Estimated by a model fitted to DFT

{"compound": "CdTe", "space_group": "F-43m", "system": "interstitial Co diffusion, zinc-blende, charge +1", "method": "ML-r2SCAN", "migration barrier [eV]": 0.49}
{"compound": "tetragonal ZrO2", "system": "S(i)(-2)", "method": "ML-estimated r2SCAN", "rate-limiting migration barrier [eV]": 1.31}
{"compound": "BeO", "system": "Ti on the Be site paired with a Be vacancy in the 0 charge state, wurtzite", "method": "ML-predicted r2SCAN", "kinetic barrier to long-range diffusion [eV]": 2.28}
{"compound": "La2O3", "system": "Pd atom at an interstitial site [+3], hexagonal", "method": "ML-predicted r2SCAN", "migration barrier [eV]": 1.7}